Properties predicted by machine learning for materials that may not exist

1. orthorhombic ZnHgSe2 (Pnma, #62): ML-r2SCAN+rVV10 mh* 0.61 m_e
2. tetragonal Cu2GaNaF8 (I422, #97): ML-r²SCAN mh* 26.2 m_e
3. monoclinic ThCl2Br2 (P2/c, #13): ML-r2SCAN+rVV10 mh* 2.16 m_e
4. rhombohedral Zr7Ca2O16 (R-3, #148): ML-r²SCAN mh* 3.9 m_e